Estimates from a network trained on simulations for known or invented materials (not simulated directly)

| Crystal | Space group | System | Functional | Total energy change on exchanging the positions of two nearby atoms [eV] |
|---|---|---|---|---|
| Gd$_{2}$CrO$_{6}$ | P2$_{1}$2$_{1}$2$_{1}$ | Gd/Cr site exchange, charge: 0 | ML-DFT-r2SCAN | 3.62 |